{"compound": "glassy Ge0.92Ta0.08O2.04", "method": "ML-r2SCAN+rVV10", "remark": "a learned potential made the glass", "energy of formation [eV/atom]": -1.84}
{"compound": "glassy C0.58B0.38H0.04 (density 1.824 g/cm³)", "method": "ML-r2SCAN+rVV10", "remark": "a learned potential made the glass", "energy of formation [eV/atom]": 0.42}
{"compound": "glassy Si0.82Ca0.18OxNy (N/(N+O) = 0.51)", "method": "ML-r2SCAN+rVV10", "remark": "a learned potential made the glass", "energy of formation [eV/atom]": -2.03}
{"compound": "glassy GeO2-TiO2-Nb2O5 (33 mol% TiO2 and 13.6 mol% Nb2O5, balance GeO2)", "method": "ML-r2SCAN+rVV10", "remark": "a learned potential made the glass", "energy of formation [eV/atom]": -2.43}
{"compound": "amorphous Sb51Te27Se22", "method": "ML-r2SCAN+rVV10", "remark": "a learned potential made the glass", "energy of formation [eV/atom]": -0.03}
{"compound": "glassy Al2O3-ZnO-In2O3 (26.7 mol% Al2O3 and 21.5 mol% In2O3, balance ZnO)", "method": "ML-r2SCAN+rVV10", "remark": "a learned potential made the glass", "energy of formation [eV/atom]": -2.25}
{"compound": "glassy Sr0.69B0.31OxNy (N/(N+O) = 0.16)", "method": "ML-r2SCAN+rVV10", "remark": "a learned potential made the glass", "energy of formation [eV/atom]": -2.72}
{"compound": "melt-quenched amorphous Au10Fe76Nb5P9", "method": "ML-r²SCAN", "remark": "a learned potential made the glass", "energy of formation [eV/atom]": 0.02}
{"compound": "glassy As23Se67Si10", "method": "ML-r2SCAN+rVV10", "remark": "a learned potential made the glass", "energy of formation [eV/atom]": -0.13}
{"compound": "glassy B2O3-BaO-SiO2 (36.5 mol% BaO and 17.5 mol% SiO2, balance B2O3)", "method": "ML-r2SCAN+rVV10", "remark": "a learned potential made the glass", "energy of formation [eV/atom]": -2.84}
{"compound": "amorphous Sr63Ti37 oxide", "method": "ML-r2SCAN+rVV10", "remark": "a learned potential made the glass", "energy of formation [eV/atom]": -3.31}
{"compound": "amorphous Zn77Sn23 oxide", "method": "ML-r2SCAN+rVV10", "remark": "a learned potential made the glass", "energy of formation [eV/atom]": -1.61}
{"compound": "melt-quenched amorphous Nb27Ni26Ta47", "method": "ML-r²SCAN", "remark": "a learned potential made the glass", "energy of formation [eV/atom]": 0.05}
{"compound": "amorphous Te54Ge46 oxide", "method": "ML-r2SCAN+rVV10", "remark": "a learned potential made the glass", "energy of formation [eV/atom]": -1.36}
{"compound": "glassy silicon lanthanum bismuth oxide (La/(Si+La+Bi) = 0.1, Bi/(Si+La+Bi) = 0.1)", "method": "ML-r2SCAN+rVV10", "remark": "a learned potential made the glass", "energy of formation [eV/atom]": -2.93}
{"compound": "amorphous Si54Ti46 oxide", "method": "ML-r2SCAN+rVV10", "remark": "a learned potential made the glass", "energy of formation [eV/atom]": -3.08}